Estimated by a model fitted to DFT

Crystal	Functional	Remark	Work of separation [J/m²]
Pmmn CuTe(001) on P21 HfZrO4(001) [ferroelectric hafnia (100)]	surrogate r2SCAN+rVV10	this method failed a lab check: work of separation	0.3
Y$_{2}$C(0001)/Rb$_{2}$TeCl$_{6}$(111)	surrogate r2SCAN+rVV10	this method failed a lab check: work of separation	2.8
Fdd2 Ba3P4(010) on R-3 CaSnO3(10-14)	surrogate r2SCAN+rVV10	-	0.8
Co$_{2}$FeAl(111)/PtSi(101)	surrogate r2SCAN+rVV10	-	4.3
Pt$_{5}$Se$_{4}$(001)/Ni$_{3}$P(100)	surrogate r2SCAN+rVV10	-	1.9
ZnSiAs$_{2}$(100)/Sb$_{2}$S$_{3}$(100)	surrogate r2SCAN+rVV10	-	0.6
Pnma Bi2S3(100) on Pnma LaGaO3(001)	surrogate r2SCAN+rVV10	-	0.7
Fm-3m DyH2(110) on I4/mmm Ca2ZnN2(001)	surrogate r2SCAN+rVV10	this method failed a lab check: work of separation	1.3
Ru$_{5}$Si$_{3}$(010)/SrCu$_{2}$O$_{2}$(100)	surrogate r2SCAN+rVV10	this method failed a lab check: work of separation	1.9
Y$_{3}$Ge$_{4}$(001)/YB$_{4}$(100)	surrogate r2SCAN+rVV10	-	2
Cmcm NbB(001) on I4/mmm Nd2O2Te(103)	surrogate r2SCAN+rVV10	this method failed a lab check: work of separation	1.6
ZrSi(010)/Sr$_{2}$TiO$_{4}$(110)	surrogate r2SCAN+rVV10	this method failed a lab check: work of separation	1